Surrogate-model predictions

film of Pm-3m CsCl(100) on Pm-3m KZnF3(100) by ML-predicted r2SCAN+rVV10 => work of separation 0.5 J m-2
film of R-3c LaAlO3(10-14) on F-43m CdSe(110) by ML-predicted r2SCAN+rVV10 => work of separation 0.84 J m-2
film of Pm-3m ScAl3(111) on R-3 CaSnO3(0001) by ML-predicted r2SCAN+rVV10 (remark: this method failed a lab check: work of separation) => work of separation 1.27 J m-2
film of Fd-3m LiZn(100) on P4/nmm CaHI(001) by ML-predicted r2SCAN+rVV10 (remark: this method failed a lab check: work of separation) => work of separation 0.26 J m-2
film of Pm-3m YbPd(110) on P42/mnm IrO2(110) by ML-predicted r2SCAN+rVV10 => work of separation 2.93 J m-2
film of P4/mmm MnIr(110) on F-43m ErNiSb(110) by ML-predicted r2SCAN+rVV10 (remark: this method failed a lab check: work of separation) => work of separation 3.16 J m-2
film of Cmcm HfTe5(010) on Im-3m Fe(111) by ML-predicted r2SCAN+rVV10 => work of separation 1.57 J m-2
film of Pnma Sr2Sn(100) on Pnma LaFeO3(110) by ML-predicted r2SCAN+rVV10 => work of separation 1.98 J m-2
film of Pnnm NiSb2(010) on Fm-3m CoSi2(111) by ML-predicted r2SCAN+rVV10 => work of separation 1.44 J m-2
film of P63/mmc LaSeF(10-10) on P4/nmm TmOI(001) by ML-predicted r2SCAN+rVV10 => work of separation 0.14 J m-2
P63/mmc Tl(10-10) on I-42d SiO2(110) by ML-predicted r2SCAN+rVV10 (remark: this method failed a lab check: work of separation) => work of separation 1.08 J m-2
Pmn21 Cu2ZnSiS4(010) on Pmn21 Cu2CdSiS4(010) by ML-predicted r2SCAN+rVV10 => work of separation 0.81 J m-2
Cd(0001) on CeO2(110) (fluorite structure) by ML-predicted r2SCAN+rVV10 (remark: this method failed a lab check: a work of adhesion's change between two substrates) => work of separation 0.91 J m-2
Pbam Ru5Si3(110) on Fm-3m Pt(110) by ML-predicted r2SCAN+rVV10 => work of separation 5.15 J m-2
film of I4/mmm TiH2(101) on P63/mmc Pm(0001) by ML-predicted r2SCAN+rVV10 => work of separation 1.98 J m-2
film of Pm-3m RuAl(100) on Pnma MgB4(101) by ML-predicted r2SCAN+rVV10 (remark: this method failed a lab check: work of separation) => work of separation 4.04 J m-2